# Learned estimates of DFT results for possibly hypothetical materials (not calculations)

LaPd3(110) (Pm-3m) on MoTe2(001) (P2_1/m) by ML-r2SCAN+rVV10 (remark: this method failed a lab check) → separation work 1.45 J/m²
AgInTe2(001) (I-42d) on Ba3P2O8(0001) (R-3m) by ML-r2SCAN+rVV10 (remark: this method failed a lab check) → separation work 0.20 J/m²